a-Al$_{19.4}$B$_{18.2}$Si$_2$O$_{60.4}$ | ML-DFT (r2SCAN) (remark: a learned potential made the glass) | total dielectric constant (electronic + ionic): 5.77
RaCaCeO4 (space group Pmc21) | ML-DFT (r2SCAN) | E$_f$: -3.26 eV/atom
triclinic C$_{10}$H$_{16}$O$_5$ (space group No. 2), (001) facet | ML-DFT (r2SCAN) | E$_{vac}$ − E$_{VBM}$: 5.52 eV
scheelite hafnium germanate, temperature: 300 | ML-DFT (r2SCAN) | mean κ$_{lat}$ at 300 K with no phonon–isotope scattering (r2SCAN phonon BTE): 13.0 W/m-K